# Learned estimates of DFT results for real and hypothetical materials

YSeAt [R3̄m] / ML-r²SCAN+rVV10 / electron mass (along c) 2.5 m_e
Sr4RhTaO8 [Cmmm], at 300 K / ML-r²SCAN+U / tunnelling percent of conductivity 16
HfCuPd₂ [Cmcm] / ML-r2SCAN / interband ε2 (0.5 eV) 32
ScMgPtAg [F-43m] / ML-r2SCAN / elastic constant (C11) 141 GPa